Surrogate-model predictions

## diamond cubic Si [Fd-3m], first-neighbour pair formed by the Zn-on-Si substitution and interstitial Mn
estimated HSE06 results
remark: shallow levels aren't counted
location of ε(+1/0) above the valence band edge: 0.43 eV

## α-Al2O3, substitutional strontium on the aluminum sublattice paired with an extra, interstitial potassium atom
estimated HSE06 results
remark: shallow levels aren't counted
transition level above valence band (+2/+1): 0.53 eV

## hexagonal GeO2, first-neighbour pair formed by S substituting for O and Ga at a site normally held by Ge
estimated HSE06 results
remark: shallow levels aren't counted
+1/0 ionization level above the VBM: 2.2 eV

## wurtzite GaN, F_i interstitial beside a sulfur atom occupying a nitrogen site
estimated HSE06 results
remark: shallow levels aren't counted
thermodynamic +2/0 level above the valence band: 0.26 eV

## wurtzite AlN, C_Al substitutional defect with a vacancy on the N sublattice as its nearest neighbour
estimated HSE06 results
remark: shallow levels aren't counted
thermodynamic -2/-3 level above the valence band: 5.13 eV

## monoclinic HfO2, substitutional Te on the O site directly beside W at a site normally held by Hf
surrogate HSE06 results
remark: shallow levels aren't counted
thermodynamic charge transition level (0/-1) from the valence band: 4.49 eV

## 4H-SiC, nearest-neighbour pair of a vacancy left by a missing Si atom and Cl at an interstitial site
estimated HSE06 results
remark: shallow levels aren't counted
+1/0 level, VBM-referenced: 0.54 eV

## diamond-cubic Ge, Pd occupying one Ge site as a nearest neighbour of the Zn-on-Ge substitution
ML-HSE06 results
remark: shallow levels aren't counted
position of the 0/-1 level above the VBM: 0.16 eV

## tetragonal SnO, one Zr atom in place of a host Sn atom directly beside the F_i defect
ML-estimated HSE06 results
remark: shallow levels aren't counted
ε(0/-1) referenced to the valence band edge: 0.19 eV

## HfZrO4 [Pc], Hf_O-Mn_Hf pair, an ordered alloy
ML-predicted HSE06 results
remark: shallow levels aren't counted
-3/-4 charge-state transition energy above the VBM: 5.2 eV

## MgO [Fm-3m], 1NN complex of Sn at a site normally held by Mg with interstitial Ni
ML-estimated HSE06 results
remark: shallow levels aren't counted
+3/+2 level, VBM-referenced: 2.82 eV

## zinc-blende GaAs [F-43m], one Ta atom in place of a host Ga atom adjacent to substitutional Cu on the Ga site
ML-HSE06 results
remark: shallow levels aren't counted
ε(0/-1) − E_V: 1.11 eV

## rutile SnO2, complex of a Mg atom occupying a Sn site and Si in place of one Sn atom
estimated HSE06 results
remark: shallow levels aren't counted
position of the +2/+1 level above the VBM: 0.08 eV

## bulk 2H-MoS2, Cl_S-O_S pair
ML-predicted HSE06 results
remark: shallow levels aren't counted
thermodynamic +1/0 level above the valence band: 0.88 eV

## crystalline InGaZnO4, with Ga and Zn ordered in rows, S on the O sublattice paired with Br occupying one O site at nearest-neighbour distance
surrogate HSE06 results
remark: shallow levels aren't counted
+3/+1 ionization level above the VBM: 0.87 eV

## bixbyite Y2O3, O interstitial beside interstitial Na
ML-predicted HSE06 results
remark: shallow levels aren't counted
+2/+1 level relative to the VBM: 0.46 eV